1. Sr₅Zn₂Ge₅ (space group Immm, No. 71): ML-r2SCAN (ρλ)_max (worst transport axis) 194 ×10⁻¹⁶ Ω m²
2. MgCu₅Sb₂Pd₅Au (space group P4/mmm, No. 123): ML-r2SCAN (ρλ)_max (worst transport axis) 16.7 ×10⁻¹⁶ Ω m²
3. ZrMn₂Ge₄ (space group Immm, No. 71): ML-r2SCAN (ρλ)_max (worst transport axis) 33.8 ×10⁻¹⁶ Ω m²
4. Ti₆Sb₅Ge (space group P3̄m1, No. 164): ML-r2SCAN (ρλ)_max (worst transport axis) 39.7 ×10⁻¹⁶ Ω m²
5. Zr₂CrSb₉ (space group P4/mmm, No. 123): ML-r2SCAN (ρλ)_max (worst transport axis) 39.0 ×10⁻¹⁶ Ω m²
6. Ti4AgGaC2 (space group P63/mmc): ML-r2SCAN (ρλ)_max (worst transport axis) 41.4 ×10⁻¹⁶ Ω m²
7. Mg₂Au₃Al₄Sn₂ (space group Cmmm, No. 65): ML-r2SCAN (ρλ)_max (worst transport axis) 21.6 ×10⁻¹⁶ Ω m²
8. Mg₂AuGe (space group Pmmn, No. 59): ML-r2SCAN (ρλ)_max (worst transport axis) 14.8 ×10⁻¹⁶ Ω m²